Surrogate-model predictions

## InP (indium phosphide), Sc-on-In substitution paired with interstitial Mn
ML-HSE06 hybrid DFT results
association energy (EF = Ev + Eg/2, energy released on pairing): 0.22 eV

## 3C-SiC (F-43m), Ge on Si's site next to Li on Si's site
surrogate HSE06 hybrid DFT results
association energy (neutral pair from neutral constituents, energy released on pairing): -0.05 eV

## rhombohedral perovskite lanthanum aluminate, Ga-on-Al substitution paired with a Na-on-La substitution
estimated HSE06 hybrid DFT results
association energy (neutral pair from neutral constituents, energy released on pairing): 0.22 eV

## 2H-tungsten disulfide (P63/mmc), Fe-on-W substitution paired with a Sc-on-W substitution
ML-estimated HSE06 hybrid DFT results
association energy (neutral pair from neutral constituents, energy released on pairing): 0.2 eV

## tetragonal strontium titanate (I4/mcm), C-on-O substitution paired with the Sr vacancy
estimated HSE06 hybrid DFT results
association energy ((C_O–V_Sr)′′ from C_O^× + V_Sr′′, energy released on pairing): 0.31 eV

## monoclinic hafnium oxide, Hf vacancy paired with interstitial Co
ML-HSE06 hybrid DFT results
association energy (EF = Ev + Eg/2, energy released on pairing): 4.14 eV

## 2H-tungsten diselenide, Nb-on-W substitution paired with interstitial O
ML-HSE06 hybrid DFT results
association energy ((Nb_W–O_i)′ from Nb_W′ + O_i^×, energy released on pairing): 0.17 eV

## ZnO (zinc oxide), C-on-Zn substitution paired with an In-on-Zn substitution
ML-estimated HSE06 hybrid DFT results
association energy ((C_Zn–In_Zn)^• from C_Zn^× + In_Zn^•, energy released on pairing): 0.49 eV

## beta-Si3N4 (P63/m), Mg on Si's site next to Nb on Si's site
ML-predicted HSE06 hybrid DFT results
association energy ((Mg_Si–Nb_Si)^• from Mg_Si^× + Nb_Si^•, energy released on pairing): 0.75 eV

## sinoite (disilicon dinitride oxide), Ga-on-Si substitution paired with interstitial Na
estimated HSE06 hybrid DFT results
association energy (neutral pair from neutral constituents, energy released on pairing): 6.05 eV

## beta-gallium oxide, Sb-on-Ga substitution paired with a Si-on-Ga substitution
ML-HSE06 hybrid DFT results
association energy (neutral pair from neutral constituents, energy released on pairing): 0.13 eV

## quartz-type germanium dioxide, N-on-O substitution paired with a Zr-on-Ge substitution
surrogate HSE06 hybrid DFT results
association energy ((N_O–Zr_Ge)^•••• from N_O^•• + Zr_Ge^• + h⁺, energy released on pairing): 1.19 eV

## θ-alumina (C2/m), Zn-on-Al substitution paired with interstitial H
ML-estimated HSE06 hybrid DFT results
association energy (neutral pair from neutral constituents, energy released on pairing): 5.42 eV

## α-quartz SiO2 (P3221), Nb on Si's site next to interstitial N
ML-estimated HSE06 hybrid DFT results
association energy ((Nb_Si–N_i)′ from Nb_Si^× + N_i′, energy released on pairing): 1.04 eV

## GaAs (gallium arsenide), Cl-on-As substitution paired with a Se-on-As substitution
ML-HSE06 hybrid DFT results
association energy ((Cl_As–Se_As)^• from Cl_As^× + Se_As^•, energy released on pairing): 0.31 eV

## ZrSiO4 (zirconium silicate) (I41/amd), Ta-on-Zr substitution paired with interstitial Be
ML-estimated HSE06 hybrid DFT results
association energy (neutral pair from neutral constituents, energy released on pairing): 0.83 eV